Neural-network predictions for known or invented materials.

| Formula | Space group | System | Theory | Remark | Result |
|---|---|---|---|---|---|
| Mn3V3Ni2Pt4 | I422 | - | ML-r2SCAN meta-GGA | - | predicted energy gap 0.0 eV |
| Al$_4$As$_3$P | P$\bar{4}$3m | antisite arsenic on the aluminum sublattice, in the growth that favours it most | ML-r2SCAN+rVV10 with HSE06 band edges | further charges may be stable | defect formation energy at mid-gap 1.6 eV |